# ML estimates for possibly hypothetical materials (not simulated directly)

We ran ML-r2SCAN on trigonal ScTa2V4Si3 [P-3m1] and found that its imaginary part of the interband dielectric function at 1.5 eV is 29.2.

When hexagonal LaRh2Zn3 [P6/mmm] is calculated with ML-r2SCAN, the imaginary part of the interband dielectric function at 1.5 eV is 18.7.

We ran ML-r2SCAN on triclinic Ti3Cu5Si6Ni6 [P-1] and found that its imaginary part of the interband dielectric function at 1.5 eV is 25.9.

When Cu2Fe3Zn2 [C2/m] is calculated with ML-r2SCAN, the imaginary part of the interband dielectric function at 1.5 eV is 20.4.

When monoclinic Ni2Zn6Cr [C2/m] is calculated with ML-r2SCAN, the imaginary part of the interband dielectric function at 1.5 eV is 30.1.

We ran ML-r2SCAN on monoclinic ZrNb2S2 [C2/m] and found that its imaginary part of the interband dielectric function at 1.5 eV is 24.4.

We ran ML-r2SCAN on Ta2Be3Al [P63/mmc] and found that its imaginary part of the interband dielectric function at 1.5 eV is 26.5.

When tetragonal Si5CuTe4 [I4/mmm] is calculated with ML-r2SCAN+rVV10, the imaginary part of the interband dielectric function at 1.5 eV is 37.5.

When LaYAlSn3Pt4 [P-4m2] is calculated with ML-r2SCAN, the imaginary part of the interband dielectric function at 1.5 eV is 16.3.

We ran ML-r2SCAN on KZn4In3 [R-3m] and found that its imaginary part of the interband dielectric function at 1.5 eV is 33.4.

We ran ML-r2SCAN on tetragonal ZrTi3Zn4 [P4/mmm] and found that its imaginary part of the interband dielectric function at 1.5 eV is 27.4.

When tetragonal Mn7Si [I4/mmm] is calculated with ML-r2SCAN, the imaginary part of the interband dielectric function at 1.5 eV is 23.9.